Neural-network predictions for possibly hypothetical materials:

hexagonal Ir₃YB₂(202̄1) surface (#191)
functional: ML-RPBE
WF: 4.17 eV

trigonal Zn₈AgMg₃(0001) surface (#156)
functional: ML-DFT-r2SCAN
WF: 4.12 eV

tetragonal Al₂Rh₂Sr(102) surface (#139)
functional: ML-DFT-r2SCAN
WF: 3.41 eV

monoclinic Ge₂Zr₂N₃(101) surface (#12)
functional: ML-DFT-r2SCAN
WF: 3.80 eV

cubic BeNi₇(110) surface (#225)
functional: ML-DFT-r2SCAN
WF: 4.53 eV

orthorhombic IrNi₃Y₄(100) surface (#25)
functional: ML-DFT-r2SCAN
WF: 2.96 eV

Nb5GeB2 (I4/mcm), (102) surface
functional: ML-DFT-r2SCAN
WF: 4.04 eV

hexagonal Fe₂Ti(101̄0) surface (#194)
functional: ML-DFT-r2SCAN
WF: 3.95 eV

monoclinic ZnNi₂Ca₈(010) surface (#8)
functional: ML-DFT-r2SCAN
WF: 2.76 eV

cubic Au₄ZrMg(110) surface (#216)
functional: ML-DFT-r2SCAN
WF: 4.49 eV

cubic Os₄Cu₃O₁₂(100) surface (#204)
functional: ML-r²SCAN+rVV10
WF: 5.37 eV

hexagonal Al₃MnTa₂(202̄1) surface (#194)
functional: ML-DFT-r2SCAN
WF: 4.27 eV

trigonal MoTi₃As₄(0001) surface (#164)
functional: ML-r²SCAN+rVV10
WF: 4.91 eV

rhombohedral TiTb₈CO₆(101̄1) surface (#160)
functional: ML-DFT-r2SCAN
WF: 2.89 eV

tetragonal AlTh(101) surface (#129)
functional: ML-DFT-r2SCAN
WF: 3.48 eV

cubic PtFe₂Nb(111) surface (#216)
functional: ML-DFT-r2SCAN
WF: 4.21 eV